K2CdSnTe2Se2 in R-3m
functional: ML-r2SCAN
electronic permittivity by r2SCAN: 6.90

Sr6ZrO8 in Pmmn
functional: ML-r2SCAN
electronic permittivity: 3.47

SnSiO3 in P-31m
functional: ML-HSE06
electronic permittivity: 3.96

orthorhombic NaLa2O2(AlO3) in Pbam
functional: ML-HSE06
electronic permittivity: 3.67

trigonal Ba2Ra3CaTe6 in P3
functional: ML-HSE06
electronic permittivity: 5.32

rhombohedral Ca6ThMo2N9 in R-3m
functional: ML-r2SCAN
electronic permittivity: 6.04

cubic ScFe2Te2RhO12 in Fm-3
functional: ML-HSE06
electronic permittivity: 5.04

monoclinic ordered In0.25Al0.75S in P2/m
functional: ML-r²SCAN and r²SCAN+rVV10
electronic permittivity: 5.71

tetragonal MgAu2O4 in I41/amd
functional: ML-HSE06
electronic permittivity: 4.60

triclinic CaGeO4 in P1
functional: ML-r²SCAN and HSE06
electronic permittivity: 3.10

GdMnB8W3O19 in R32
functional: ML-r²SCAN+U and HSE06
electronic permittivity: 3.47

hexagonal Na6BeO4 in P63mc
functional: ML-HSE06
electronic permittivity: 2.65